Approximate values from a learned model for possibly hypothetical materials (not calculations):

When P4/nmm BiOF(001) on Immm LiC(011) is calculated with ML-r2SCAN+rVV10 with HSE06 band edges, the valence band offset E_v(BiOF) − E_v(LiC) is -1.2 eV.
When I4/mmm CaO2(001) on Pbcn AlTaO4(001) is calculated with ML-r2SCAN+rVV10 with HSE06 band edges, the valence band offset E_v(CaO2) − E_v(AlTaO4) is 1.6 eV.